Surrogate-model predictions

With surrogate r2SCAN, we obtain for Co-vacancy-assisted migration of Co-site Lu in fluorite-type cobalt disilicide a migration barrier of 2.98 eV.
Calculations on diffusion of interstitial Ag in wurtzite zinc oxide (2+ charge state) with ML-HSE06 yield a migration barrier of 0.59 eV.
Calculations on diffusion of interstitial F in rutile titanium dioxide (1- charge state) with estimated r2SCAN yield a migration barrier of 0.61 eV.
With surrogate r2SCAN, we obtain for diffusion of interstitial Lu in corundum alumina (3+ charge state) a migration barrier of 4.03 eV.
With ML-predicted r2SCAN, we obtain for Ga migration by the interstitial mechanism in C (Fd-3m) (diamond-cubic, charge -1) a migration barrier of 4.19 eV.
With estimated r2SCAN, we obtain for P migration by the interstitial mechanism in Cu2O (Pn-3m) (cuprite, charge -1) a migration barrier of 0.89 eV.
Calculations on diffusion of interstitial Sb in diamond-cubic silicon (1- charge state) with ML-estimated r2SCAN yield a migration barrier of 0.91 eV.
With ML-estimated r2SCAN, we obtain for As-vacancy-assisted migration of As-site N in zincblende aluminum arsenide (1- charge state) a migration barrier of 2.51 eV.
Calculations on Fe migration by the interstitial mechanism in ZnTe (F-43m) (zinc-blende, charge +3) with ML-estimated r2SCAN yield a migration barrier of 0.78 eV.
Calculations on Zr-vacancy-assisted migration of Zr-site Fe in monoclinic zirconia (4- charge state) with ML-r2SCAN yield a migration barrier of 2.4 eV.
Calculations on diffusion of interstitial Ta in 3C-silicon carbide (2+ charge state) with estimated r2SCAN yield a migration barrier of 1.87 eV.